Output of a DFT surrogate for real and hypothetical materials (not calculations):

Within ML-r2SCAN meta-GGA, Co3Ni3Si2 [R3m] is found to have a predicted energy gap of 0.00 eV.
Within ML-r²SCAN with HSE06 band edges, an oxygen interstitial (O_i) in MgSr3O4 [Pmn21] (in the growth that favours it most) (remark: further charges may be stable) is found to have a formation energy for E_F in the middle of the band gap of 1.11 eV.
ZrH2S [P63/mcm] was studied in ML-GW (G0W0 from r²SCAN), where its predicted energy gap equals 0.88 eV.
Within ML-r²SCAN+rVV10, amorphous Si49Nb31Ti20 oxide (remark: a learned potential made the glass) is found to have a per-atom formation energy of -2.97 eV atom⁻¹.
Ra3SrS4 [Cmmm] was studied in ML-HSE06 hybrid DFT, where its predicted energy gap equals 3.17 eV.
Within ML-r2SCAN meta-GGA, Cu85Ba15 metallic glass (remark: a learned potential made the glass) is found to have a per-atom formation energy of 0.05 eV atom⁻¹.
a-Ge34As48Te18 was studied in ML-r²SCAN+rVV10 (remark: a learned potential made the glass), where its ρ equals 5.17 g/cm3.
a-(SiO2)0.782(Ta2O5)0.117(CaO)0.101 was studied in ML-r²SCAN+rVV10 (remark: a learned potential made the glass), where its per-atom formation energy equals -3.00 eV atom⁻¹.